formula	symmetry	theory	c-axis refractive index at 589 nm
SrZnFe6O11	R-3m	ML-r²SCAN+U shifted to the HSE06 gap	2.27
Cs10V5As2P3Se12O18	P-1	ML-r²SCAN shifted to the HSE06 gap	2.02
C4H6ClAgN2	Pca21	ML-r²SCAN+rVV10 shifted to the HSE06 gap	1.75
lithium iron copper hydride Li3FeCuH6	R-3m	ML-r²SCAN shifted to the HSE06 gap	2.31